Rough figures, taken from calculations and perturbed at random.

In this work, the unrelaxed work of separation for crystalline Zr3TaN4 on amorphous ZrO2 with 7 O/nm² between them (remark: a learned potential made the glass) at the approximate DFT (r2SCAN) level is 5.48 J/m².
Property: VBM of phosphorene relative to Bi<sub>2</sub>Te<sub>3</sub>; system: a bilayer with Bi<sub>2</sub>Te<sub>3</sub> on top of phosphorene (remark: this method failed a lab check: barrier for holes); approximate r²SCAN+rVV10 with HSE06 band edges value: about 0.28 eV.
For the E<sub>a</sub> for diffusion for migration of the Cr<sub>Ir</sub>–V<sub>Ir</sub> pair in iridium, the approximate DFT (r2SCAN) value is 4.43 eV.
System: Se(10-10)/cubic C(111); functional: approximate r²SCAN+rVV10 with HSE06 band edges; CBM of Se relative to C: -3.14 eV.
We report the approximate DFT (r2SCAN) lowest energy found relative to the nearest-neighbour configuration for defects 5.08 Å apart in charge state +4 for the Mo<sub>In</sub>–Ge<sub>In</sub> pair in bixbyite diindium trioxide as 0.07 eV.
[approximate DFT (r2SCAN)] The pairing energy for F<sub>O</sub>[−1] + Y<sub>Al</sub>[0] → (F<sub>O</sub>-Y<sub>Al</sub>)[−1] (energy cost of separating the pair) for the Y<sub>Al</sub>–F<sub>O</sub> pair in α-aluminum(III) oxide is about 1.38 eV.
